Formula & Symmetry & System & Method & Energy to exchange two nearby atoms [eV] \\
\hline
AlTi$_3$As$_2$ & P6$_3$/mmc, No. 194 & paired Al-on-Ti and Ti-on-Al antisites, charge: 0 & ML-r2SCAN meta-GGA & 1.8 \\
CaSn3Te4 & Pm-3m & Ca and Sn on each other's sites, charge: 0 & ML-r2SCAN+rVV10 & 0.0 \\
PdY$_2$As$_2$ & P6$_3$/mmc, No. 194 & paired As-on-Pd and Pd-on-As antisites, charge: 0 & ML-r2SCAN meta-GGA & 2.5 \\
NiRe$_2$Si & F$\bar{4}$3m, No. 216 & paired Re-on-Ni and Ni-on-Re antisites, charge: 0 & ML-r2SCAN meta-GGA & 0.8 \\
NbZnF$_6$ & I4/mmm, No. 139 & paired Zn-on-Nb and Nb-on-Zn antisites, charge: 0 & ML-r2SCAN+U & 1.6 \\
PdVZr$_4$ & C2/m, No. 12 & paired Pd-on-V and V-on-Pd antisites, charge: 0 & ML-r2SCAN meta-GGA & 0.3 \\
ordered Bi$_2$Se$_{0.75}$Te$_{2.25}$ & P$\bar{1}$, No. 2 & paired Te-on-Se and Se-on-Te antisites, charge: 0 & ML-r2SCAN+rVV10 & 0.0 \\
Ge$_6$Se & P$\bar{1}$, No. 2 & paired Se-on-Ge and Ge-on-Se antisites, charge: 0 & ML-r2SCAN meta-GGA & 1.3 \\
SnPb$_3$ & P4/mmm, No. 123 & paired Sn-on-Pb and Pb-on-Sn antisites, charge: 0 & ML-r2SCAN meta-GGA & 0.0 \\
Ni$_2$CeSb$_2$ & P4/nmm, No. 129 & paired Ni-on-Sb and Sb-on-Ni antisites, charge: 0 & ML-r2SCAN meta-GGA & 2.7 \\
OsFr$_3$O$_4$ & I4/mmm, No. 139 & paired Os-on-Fr and Fr-on-Os antisites, charge: 0 & ML-r2SCAN meta-GGA & 5.2 \\
AlGa$_7$Ag$_8$O$_{16}$ & C2/m, No. 12 & paired Ag-on-Ga and Ga-on-Ag antisites, charge: 0 & ML-r2SCAN meta-GGA & 4.5 \\